Output of a DFT surrogate for real and hypothetical materials (not calculations).

ML-r2SCAN+rVV10 with HSE06 band edges predicts that double perovskite Ca3WO6 (10-1) grown on orthorhombic perovskite BaTiO3 (010), coincidence cell 2 has a VBO (Ca3WO6 − BaTiO3) of -0.40 eV.
ML-DFT (r2SCAN) gives a-SiO2/a-HfO2 (oxide layer: 75% Lu + 25% Ba) (remark: a learned potential made the glass; this method failed a lab check; the HfO2 is largely crystalline) a threshold-voltage change (ΔVTH) of -0.580 V.
ML-r2SCAN+rVV10 predicts that the Si8SnGeSe8S4(100) surface in I-4m2 has a specific surface energy of 0.40 J m-2.
an ML model of the study of a defect (r2SCAN+rVV10, against HSE06's band edges) predicts that H_{i} in Cu2BaSiSe4 in I222 (remark: further charges may be stable) has a formation energy of the defect with the Fermi level at mid-gap, under growth conditions that favour it of 0.99 eV.